| Compound | Space group | Case | Theory | Remark | Result |
|---|---|---|---|---|---|
| melt-quenched amorphous titanium silicon boron oxide (Ti0.38Si0.31B0.31O1.845) | - | - | ML-r2SCAN+rVV10 | a learned potential made the glass | Young's modulus 59 GPa |
| amorphous Hf73Bi27 oxynitride with 34% N | - | - | ML-r2SCAN with HSE06's shift | a learned potential made the glass; this method failed a lab check | predicted Tauc gap 3.02 eV |
| GaP/AlAs1−xPx (x = 0.25), strained to AlAs0.625P0.375 (001) | - | - | ML-HSE06 with spin–orbit coupling | this method failed a lab check | hole barrier from the first layer into the second 0.32 eV |
| LaRh2 on top of Ga2AsSb(001) | - | - | ML-r²SCAN | - | interface energy -0.26 J/m² |
| melt-quenched amorphous Te-Ga-S-Ge (23 at.% Ga, 22 at.% S and 8 at.% Ge, balance Te) | - | - | ML-r2SCAN+rVV10 | a learned potential made the glass | density 4.85 g/cm³ |
| cubic Rb2KYF6 | - | - | ML-r²SCAN | - | electronic permittivity 1.96 |
| Li2LuGaC4O12 | P1 | - | ML-HSE06 | - | predicted band gap 6.47 eV |
| orthorhombic K2RbNa9InAs5 | No. 35 | - | ML-HSE06 | - | electronic permittivity 6.44 |
| tetragonal BaSiP2 | No. 92 | (001) facet, from the bulk band edges | ML-r²SCAN | - | ionization potential 4.54 eV |
| Mn3B2MoO8 | R-3 | - | ML-r²SCAN | without LO-TO splitting | highest zone-center phonon 1182 cm-1 |
| melt-quenched amorphous zinc germanium tin oxide (Zn0.64Ge0.25Sn0.11O1.36) | - | - | ML-r2SCAN+rVV10 | a learned potential made the glass | density 5.40 g/cm³ |
| NiAl(110) on PtCoO2(11−20) (delafossite structure) | - | - | ML-r2SCAN+rVV10 | this method failed a lab check | work of separation 2.69 J/m² |